Surrogate-model predictions

Task: estimate the ML-predicted r2SCAN+rVV10 result for Cr(110) on ZnF2(110) (rutile structure) (remark: this method failed a lab check: a work of adhesion's change between two substrates).
Answer: interface separation energy 1.17 J m-2

Q: What does ML-predicted r2SCAN+rVV10 give for Ta$_{2}$Se (001) grown on Tm (10-10)?
A: The work of separation per unit area is 1.66 J m-2.

Task: estimate the ML-predicted r2SCAN+rVV10 result for Cu (100) grown on ZrS$_{2}$ (0001) (remark: this method failed a lab check: work of separation).
Answer: work of separation per unit area 1.2 J m-2

Q: What does ML-predicted r2SCAN+rVV10 give for LaMg$_{3}$ (100) grown on TaRu (110)?
A: The work of separation per unit area is 2.58 J m-2.

Q: What does ML-predicted r2SCAN+rVV10 give for Pa-3 PdSb2(110) on P42/nmc Nb4O5(100)?
A: The work of separation per unit area is 2.57 J m-2.

Q: What does ML-predicted r2SCAN+rVV10 give for CoAl (110) on a B-terminated TiB$_{2}$ (0001) (aluminium diboride type) substrate (remark: this method has passed no lab check, and failed one on pairs that react)?
A: The interface separation energy is 4.61 J m-2.

Task: estimate the ML-predicted r2SCAN+rVV10 result for Cr (110) on a V-terminated V$_{3}$Si (111) (A15 type) substrate (remark: this method has passed no lab check, and failed one on pairs that react).
Answer: interface separation energy 4.14 J m-2

Q: What does ML-predicted r2SCAN+rVV10 give for HfIr$_{3}$ (111) grown on Pd$_{3}$B (010)?
A: The work of separation per unit area is 3.48 J m-2.

Task: estimate the ML-predicted r2SCAN+rVV10 result for Pa-3 CuS2(100) on I4/mmm SnF4(001) (remark: this method failed a lab check: work of separation).
Answer: work of separation per unit area 0.36 J m-2

Task: estimate the ML-predicted r2SCAN+rVV10 result for WSi$_{2}$ (101) grown on Co$_{2}$B (101).
Answer: work of separation per unit area 4.02 J m-2

Q: What does ML-predicted r2SCAN+rVV10 give for WSi$_{2}$ (001) grown on Bi (0001)?
A: The work of separation per unit area is 0.9 J m-2.

Q: What does ML-predicted r2SCAN+rVV10 give for NbPd$_{3}$ (101) grown on Pt (111)?
A: The work of separation per unit area is 5.36 J m-2.

Task: estimate the ML-predicted r2SCAN+rVV10 result for ZrS$_{2}$ (0001) grown on Bi$_{2}$Te$_{2}$Se (0001).
Answer: work of separation per unit area 0.24 J m-2

Q: What does ML-predicted r2SCAN+rVV10 give for HfB$_{2}$ (10-11) grown on Ir (110)?
A: The work of separation per unit area is 5.06 J m-2.

Task: estimate the ML-predicted r2SCAN+rVV10 result for Au (111) grown on NbO (100).
Answer: work of separation per unit area 3.14 J m-2

Task: estimate the ML-predicted r2SCAN+rVV10 result for ZrIr$_{3}$ (110) grown on NbRh$_{3}$ (110).
Answer: work of separation per unit area 7.28 J m-2

Task: estimate the ML-predicted r2SCAN+rVV10 result for Cmcm Fe3Al2Si4(021) on P63mc InN(10-10) (remark: this method failed a lab check: work of separation).
Answer: work of separation per unit area 2.45 J m-2

Task: estimate the ML-predicted r2SCAN+rVV10 result for YPd$_{3}$ (111) grown on cubic TaN (100).
Answer: work of separation per unit area 2.34 J m-2

Task: estimate the ML-predicted r2SCAN+rVV10 result for SrBi$_{2}$Ta$_{2}$O$_{9}$ (100) grown on RuS$_{2}$ (100).
Answer: work of separation per unit area 1.52 J m-2

Q: What does ML-predicted r2SCAN+rVV10 give for Fm-3m MgO(100) on P6/mmm Li3N(10-10)?
A: The work of separation per unit area is 0.54 J m-2.

Task: estimate the ML-predicted r2SCAN+rVV10 result for LiI (100) grown on SrNiF$_{6}$ (11-20).
Answer: work of separation per unit area 0.73 J m-2

Task: estimate the ML-predicted r2SCAN+rVV10 result for R-3m TlBiS2(10-14) on Cmc21 BaMgF4(010).
Answer: work of separation per unit area 0.52 J m-2

Q: What does ML-predicted r2SCAN+rVV10 give for ScRh$_{3}$ (110) grown on GaAs (100) (remark: this method failed a lab check: work of separation)?
A: The work of separation per unit area is 3.47 J m-2.

Q: What does ML-predicted r2SCAN+rVV10 give for TaIr$_{3}$ (100) grown on YRh$_{2}$ (111)?
A: The work of separation per unit area is 4.52 J m-2.

Q: What does ML-predicted r2SCAN+rVV10 give for P4/mmm NbRu(111) on C2/m CuAl(10-1)?
A: The work of separation per unit area is 4.46 J m-2.

Task: estimate the ML-predicted r2SCAN+rVV10 result for hexagonal GaN (10-10) grown on ZnSiN$_{2}$ (010).
Answer: work of separation per unit area 2.15 J m-2

Task: estimate the ML-predicted r2SCAN+rVV10 result for NiSb$_{2}$ (010) grown on hexagonal BN (0001) (remark: this method failed a lab check: work of separation).
Answer: work of separation per unit area 0.32 J m-2

Q: What does ML-predicted r2SCAN+rVV10 give for LaCu$_{2}$ (0001) grown on AlP (111)A (remark: this method failed a lab check: work of separation)?
A: The work of separation per unit area is 1.95 J m-2.

Q: What does ML-predicted r2SCAN+rVV10 give for P63/mmc Ti2AlN(0001) on Fddd TiSi2(111)?
A: The work of separation per unit area is 3.94 J m-2.

Q: What does ML-predicted r2SCAN+rVV10 give for LaZn (110) grown on TaON (100) (remark: this method failed a lab check: work of separation)?
A: The work of separation per unit area is 1.83 J m-2.

Task: estimate the ML-predicted r2SCAN+rVV10 result for ThN (111) grown on Mo$_{3}$Ge (111).
Answer: work of separation per unit area 3.54 J m-2

Q: What does ML-predicted r2SCAN+rVV10 give for Nb$_{3}$B$_{4}$ (001) grown on SrZnO$_{2}$ (101) (remark: this method failed a lab check: work of separation)?
A: The work of separation per unit area is 2.66 J m-2.